compound  space group  theory  plasmonic quality −ε1/ε2 at 633 nm
Sc2MgCu3  C2/c, No. 15  ML-r²SCAN  0.6
Ca2Ir5In4  Fmmm, No. 69  ML-r²SCAN  0.4
Ca5ZrRu6  Immm  ML-r²SCAN  0.4
ScMg2Ni  Cmcm  ML-r²SCAN  0.3
Ba3Mg2Cu4Mn2  P-3m1  ML-r²SCAN  0.6
Ti3Ga2S2  R-3m, No. 166  ML-r²SCAN  0.0
Nb2CuSn  P4/mmm  ML-r²SCAN  0.1
La6NiGa2  Fm-3m, No. 225  ML-r²SCAN  0.3
TiV4Al  P2_1/m, No. 11  ML-r²SCAN  0.0
HfZr2TiN  P4/mmm, No. 123  ML-r²SCAN  0.1
DyV6Sn6  P6/mmm, No. 191  ML-r²SCAN  0.0
MnCrAg2  P4/nmm, No. 129  ML-r²SCAN  0.5
Ba3InSn8  P3m1, No. 156  ML-r²SCAN  0.5
Sc2HfMg3  Cmmm, No. 65  ML-r²SCAN  0.2
Er5In2As2  Cmce  ML-r²SCAN  0.0
F2Ca2Au  C2/m  ML-r²SCAN  0.3
Y2Pt4PdSi3  P-4m2, No. 115  ML-r²SCAN  0.2
LaYNiCu  Amm2, No. 38  ML-r²SCAN  0.2
PaScIr  P-62m, No. 189  ML-r²SCAN  0.1
YPt2Ga  Pm, No. 6  ML-r²SCAN  0.1
K2Ba3Hf3Sc2In5  Amm2, No. 38  ML-r²SCAN  0.1
Mg6Pt5Au  Cmmm  ML-r²SCAN  0.6
Y2Au5Mg5  Pmmm, No. 47  ML-r²SCAN  1.0
PdAu8Al2  C2/m  ML-r²SCAN  1.0
BaAlZn2GaCuRh5  I4mm, No. 107  ML-r²SCAN  0.1
CaCuBi2  P4/nmm, No. 129  ML-r²SCAN  0.8
Mn13Rh  P2_1/c, No. 14  ML-r²SCAN  0.0
ScCuSi  P-62m  ML-r²SCAN  0.0
Pd12Mn3Sb  P4/mmm  ML-r²SCAN  0.2
ZnRh2PtB  P4/mmm, No. 123  ML-r²SCAN  0.1
La4Al8Ni6AgN  P-31m, No. 162  ML-r²SCAN  0.2
Ba3Mg4  Cmcm, No. 63  ML-r²SCAN  0.8